Estimated by a model fitted to DFT

| Crystal | Symmetry | Case | Method | Migration barrier [eV] |
|---|---|---|---|---|
| ZnTe | F-43m | La migration by the vacancy mechanism, zinc-blende, on Zn's site, paired with a vacancy of Zn, charge -1 | ML-r2SCAN meta-GGA | 1.63 |
| zinc-blende BAs | - | Zr hopping between interstitial positions, q=+1 | ML-estimated r2SCAN meta-GGA | 2.99 |
| MgO | Fm-3m | P migration by the vacancy mechanism, rock-salt, on O's site, paired with a vacancy of O, charge -1 | ML-predicted r2SCAN meta-GGA | 4.95 |
| θ-Al2O3 | - | Ta hopping between interstitial positions, q=+4 | ML-predicted r2SCAN meta-GGA | 1.85 |
| bixbyite In2O3 | - | B hopping between interstitial positions, q=-1 | estimated HSE06 hybrid DFT | 1.99 |
| Si2N2O | Cmc21 | Se migration by the interstitial mechanism, orthorhombic, charge -2 | ML-predicted r2SCAN meta-GGA | 0.96 |
| zinc-blende BN | - | diffusion of the Se(N)-V(N) complex, q=0 | estimated r2SCAN meta-GGA | 7.85 |
| 4H-SiC | - | diffusion of the Zn(C)-V(C) complex, q=0 | ML-estimated r2SCAN meta-GGA | 4.99 |
| InGaAs2 | P-4m2 | Sn migration by the interstitial mechanism, ordered zinc-blende, charge 0 | surrogate HSE06 hybrid DFT | 0.62 |
| zinc-blende CdTe | - | C hopping between interstitial positions, q=+2 | estimated HSE06 hybrid DFT | 0.92 |
| bulk 2H-WSe2 | - | Pd hopping between interstitial positions, q=0 | estimated r2SCAN meta-GGA | 1.08 |
| monoclinic HfO2 | - | diffusion of the Be(Hf)-V(Hf) complex, q=-6 | estimated r2SCAN meta-GGA | 1.82 |